None of the values below was calculated or measured; each is a machine-learned estimate of what the named method would yield. Some random noise has been added.

In the ML-estimated r2SCAN description of an interface between amorphous Ga2O3 and Si(001) containing an extra B atom between lattice sites (remark: an idealized interface; a learned potential made the glass), the segregation energy (dopant energy at the best interface site minus that inside the semiconductor) is about -1.43 eV.
In this work, the relaxed adhesion energy (work per area to split the interface, minimized over which surface keeps the impurity) for an interface holding 9.4 B atoms per square nanometre between Rh(001) and B-ended NbB2(0001) (aluminium diboride structure) (remark: this method has passed no lab check, and failed one on pairs that react) at the ML-estimated r2SCAN+rVV10 level is 2.6 J/m².
The relaxed work of separation (impurity left on the energetically preferred surface) obtained with ML-estimated r2SCAN for Au(001) bonded to Al-ended 211 MAX-type Nb2AlC(0001) with 5.0e14 F atoms per square centimetre in between (remark: not checked against measurements) is 1.30 J/m².
For reference, the ML-estimated r2SCAN+rVV10 work of separation (relaxed separated slabs minus the joined interface, per unit area, with the impurity on its preferred side) for an interface holding 9.6 atoms/nm² of H between W(110) and polar orthorhombic hafnia-type HfO2(210) (remark: this method failed a lab check: a work of adhesion's change between two substrates) is about 1.21 J/m².
Here the binding energy for the first-neighbour pair formed by Ag at an interstitial site and one As atom in place of a host Si atom in SiGe (F-43m) (remark: all defects neutral) is given by ML-estimated HSE06 as 0.2 eV.
With exchange and correlation described by ML-estimated HSE06, the incremental interstitial binding energy for a single Ga2V defect in germanium with a single Fe interstitial attached (remark: all defects neutral) is 3.1 eV.
For a system consisting of the nearest-neighbour configuration of substitutional Co and the Sc-on-Si substitution in Si, the ML-estimated HSE06 complex binding energy (sum of the two neutral formation energies minus that of the neutral pair) is about 1.6 eV.
Our ML-estimated r2SCAN estimate of the interfacial work of separation for the Pt(111)/antifluorite-type Li2O(111) interface with B at a dose of 9.5e14 cm^-2 (remark: not checked against measurements) is 1.55 J/m2.
The neutral complex binding energy for substitutional P on the Se site immediately neighbouring one Pd atom adsorbed on the sheet in monolayer WSe2, according to ML-estimated HSE06, is about 2.4 eV.
Within the ML-estimated HSE06 approximation, the neutral-pair binding energy (positive when the pair is more stable than its separate neutral parts) for the C_i defect adjacent to a substitutional As atom in Ge (Fd-3m) takes the value 1.41 eV.
The entry for the nearest-neighbour configuration of substitutional Sb on the Ga site and the P_Ga substitutional defect in GaN records the ML-estimated HSE06 pair binding strength (energy by which the neutral pair lies below its separate neutral constituents) as about 0.4 eV.
Evaluating the impurity-modified work of separation for Al-ended 211 MAX-type Ti2AlN(0001) covered first with a sheet density of 2.9e14 Cl atoms per cm² and then with Co(0001) (remark: this method has passed no lab check, and failed one on pairs that react) with ML-estimated r2SCAN+rVV10 gives 1.9 J/m2.
We consider a single C atom replacing Si next to one Li atom in an interstitial position in SiGe, ordered as zinc blende (the real alloy is random), for which the ML-estimated HSE06 neutral binding energy (referenced to the two isolated neutral defects, positive if pairing is favoured) is 0.6 eV.
The interfacial work of separation that ML-estimated r2SCAN+rVV10 assigns to the Pd(001)-on-rock salt-type NbN(001) interface carrying 9.3e14 H atoms per square centimetre (remark: this method has passed no lab check, and failed one on pairs that react) is about 2.15 J/m2.
[ML-estimated r2SCAN] The bulk-to-interface transfer energy (dopant energy at the best interface site minus that in the semiconductor) for Ir2Si (Co2Si type) on SiGe(001) with the Sn_Si substitutional defect at the interface (remark: an idealized interface) is 0.0 eV.
